Properties predicted by machine learning for known or invented materials (not simulated directly):

[ML-DFT-r2SCAN] Ti2MgSi2 (P21/m): highest plasma frequency = 2.42 eV
[ML-DFT-r2SCAN] RhPd2Au (R-3m): highest plasma frequency = 6.52 eV
[ML-DFT-r2SCAN] Zr3NbSn2 (P-3m1): highest plasma frequency = 2.71 eV
[ML-r2SCAN+rVV10] Ca4YSe5 (I4/mmm): highest plasma frequency = 3.02 eV
[ML-DFT-r2SCAN] Rh2Ca3Hf2 (Cmmm): highest plasma frequency = 3.86 eV
[ML-DFT-r2SCAN] Ga4Al2Sn (R-3m): highest plasma frequency = 9.34 eV
[ML-DFT-r2SCAN] NiW2Ge4 (C2/m): highest plasma frequency = 3.31 eV
[ML-DFT-r2SCAN] FeNi6Ag (P4/mmm): highest plasma frequency = 6.18 eV
[ML-DFT-r2SCAN] SrAg4B4 (P42/n): highest plasma frequency = 3.48 eV
[ML-DFT-r2SCAN] Pt8Au2Sn (C2/m): highest plasma frequency = 3.77 eV
[ML-DFT-r2SCAN] TlCa3N3 (P4/mmm): highest plasma frequency = 1.70 eV
[ML-DFT-r2SCAN] Sc6RhNi5 (Cmmm): highest plasma frequency = 5.69 eV
[ML-r2SCAN+rVV10] Y6AsSe3O2 (C2/m): highest plasma frequency = 3.37 eV
[ML-DFT-r2SCAN] Nb2VRu9 (P4/mmm): highest plasma frequency = 6.40 eV
[ML-DFT-r2SCAN] Sr6MgAu2 (Immm): highest plasma frequency = 2.25 eV
[ML-DFT-r2SCAN] Ca2Al3C4 (C2/m): highest plasma frequency = 3.16 eV